# ML estimates for possibly hypothetical materials

ML-r²SCAN with HSE06 band edges gives WRh3 on ZnTe(110) (remark: this method failed a lab check) a Φ_Bp of 0.87 eV.
ML-r²SCAN with HSE06 band edges predicts that VP on Ge(001) (remark: this method failed a lab check) has a Φ_Bp of 0.03 eV.
ML-r²SCAN with HSE06 band edges gives Zr3In on GaN(0001) (remark: this method failed a lab check) a Φ_Bp of 2.42 eV.
ML-r²SCAN with HSE06 band edges gives TiSe on O-terminated diamond(001) (remark: this method failed a lab check) a Φ_Bp of 2.33 eV.
ML-r²SCAN with HSE06 band edges predicts that NbIr3 on BeTe(001) (remark: this method failed a lab check) has a Φ_Bp of 0.35 eV.
ML-r²SCAN with HSE06 band edges gives YTe on GaN(0001) (remark: this method failed a lab check) a Φ_Bp of 2.90 eV.
ML-r²SCAN with HSE06 band edges gives Ta3Sn on 4H-SiC(0001) (remark: this method failed a lab check) a Φ_Bp of 2.21 eV.
ML-r²SCAN with HSE06 band edges gives ZrCr2 on c-BN(001) (remark: this method failed a lab check) a Φ_Bp of 2.52 eV.